Machine-learning estimates, not calculations

We ran ML-predicted r2SCAN+rVV10 on LiRhO₂(0001) [R3̄m] covered by ZnO₂H₂(001) [P2₁2₁2₁] and found that its interfacial work of separation is 1.06 J/m^2. We ran ML-predicted r2SCAN+rVV10 on Cu₂CdSnTe₄(001) [I4̄2m] covered by NbRuSb(100) [F4̄3m] and found that its interfacial work of separation is 2.1 J/m^2. We ran ML-predicted r2SCAN+rVV10 on BP(100) [F4̄3m] covered by NdTe(100) [Fm3̄m] (remark: this method failed a lab check: work of separation) and found that its interfacial work of separation is 2.06 J/m^2. When Cu₃TaSe₄(110) [P4̄3m] covered by Ac(110) [Fm3̄m] is calculated with ML-predicted r2SCAN+rVV10 (remark: this method failed a lab check: work of separation), the interfacial work of separation is 2.08 J/m^2.